ML estimates for known or invented materials (not first-principles results):

With ML-r2SCAN, we obtain for CaRhAgGa2 in I-4m2 a solar absorptance at zero transmittance of 34.2 %.
Calculations on Ti$_{2}$MnRhPd$_{2}$Al$_{2}$ in P$\bar{4}$m2 with ML-r2SCAN yield a solar absorptance at zero transmittance of 46.6 %.
With ML-r2SCAN, we obtain for Ba5Sr2MgMn4Ag2 in Fm-3m a solar absorptance at zero transmittance of 43.5 %.
Calculations on ZrCuRh in C2/m with ML-r2SCAN yield a solar absorptance at zero transmittance of 45.0 %.
With ML-r2SCAN, we obtain for Ta4Nb2Cu2Pd3Au in Pmma a solar absorptance at zero transmittance of 36.9 %.
Calculations on Ba$_{2}$AgIn$_{2}$ in C2/m with ML-r2SCAN yield a solar absorptance at zero transmittance of 46.5 %.
Calculations on Rh2CrIn in Fm-3m with ML-r2SCAN yield a solar absorptance at zero transmittance of 42.6 %.
With ML-r2SCAN, we obtain for Si$_{8}$NiSb$_{3}$Ir$_{3}$Pt$_{6}$ in P$\bar{6}$2m a solar absorptance at zero transmittance of 47.9 %.
Calculations on Zr$_{4}$GaC$_{2}$ in Cmcm with ML-r2SCAN yield a solar absorptance at zero transmittance of 51.3 %.
Calculations on Ba5ScZn6 in Immm with ML-r2SCAN yield a solar absorptance at zero transmittance of 38.5 %.
Calculations on Ac$_{3}$Zn$_{10}$Co$_{8}$CuIr in P$\bar{6}$m2 with ML-r2SCAN yield a solar absorptance at zero transmittance of 37.7 %.
Calculations on Hf$_{3}$PtGa$_{2}$ in P1 with ML-r2SCAN yield a solar absorptance at zero transmittance of 45.0 %.
Calculations on In$_{12}$Co$_{5}$Ni$_{2}$Rh in Im$\bar{3}$m with ML-r2SCAN yield a solar absorptance at zero transmittance of 42.8 %.
With ML-r2SCAN, we obtain for Au5Ca in Cmmm a solar absorptance at zero transmittance of 28.3 %.
Calculations on BaFeGa$_{2}$Al in P4/mmm with ML-r2SCAN yield a solar absorptance at zero transmittance of 51.0 %.
With ML-r2SCAN, we obtain for La$_{18}$Ni$_{3}$Pd$_{2}$Pt$_{4}$Rh$_{10}$ in Pm$\bar{3}$m a solar absorptance at zero transmittance of 44.6 %.
With ML-r2SCAN, we obtain for CaNi$_{4}$In$_{2}$Mn$_{4}$ in I$\bar{4}$2m a solar absorptance at zero transmittance of 42.9 %.
Calculations on Ti$_{2}$PdGe$_{2}$ in P4/mbm with ML-r2SCAN yield a solar absorptance at zero transmittance of 47.2 %.
Calculations on Sr2YWO6 in Fm-3m with ML-r2SCAN yield a solar absorptance at zero transmittance of 78.3 %.
Calculations on LaNb2Co2 in I4/mmm with ML-r2SCAN yield a solar absorptance at zero transmittance of 42.9 %.
With ML-r2SCAN, we obtain for PdPt2Au8 in P-31m a solar absorptance at zero transmittance of 31.7 %.
With ML-r2SCAN, we obtain for MnPdCoSi in P6$_{3}$/mcm a solar absorptance at zero transmittance of 44.1 %.
With ML-r2SCAN, we obtain for Sr$_{4}$Y$_{2}$In$_{2}$Ni in Pm a solar absorptance at zero transmittance of 45.4 %.
Calculations on Zn$_{3}$Al in I4/mmm with ML-r2SCAN yield a solar absorptance at zero transmittance of 10.6 %.